Within ML-r²SCAN, Y₅PtCu₄ [P4/mmm] is found to have a magnetic moment of 0.001 μ_B/atom.

BiMnSbO₆ [P312] was studied in ML-r²SCAN, where its predicted minimum direct band gap with spin-orbit coupling equals 1.45 eV.

KIF₄ [Immm] was studied in ML-r²SCAN, where its phonon contribution to the static permittivity equals 3.76.

SrNiAl4Sn2 [P4/mmm] was studied in ML-r²SCAN, where its 550 nm reflectance equals 55.0 %.

RaSr2(PO4)2 [R-3m] was studied in ML-r²SCAN, where its effective mass of electrons in the (001) plane equals 0.52 m_0.

Within ML-r²SCAN+rVV10, cubic CoSi₂(110) grown on orthorhombic TiGe₂(010) is found to have a contact potential of 0.40 eV.

TaSc₆Mo₃ [P2₁/m] was studied in ML-r²SCAN, where its resistivity × MFP along the best axis equals 20.1 ×10⁻¹⁶ Ω m².

TiTe2S2 [I4/mmm] was studied in ML-r²SCAN+rVV10, where its Re(ε) at 633 nm equals 0.8.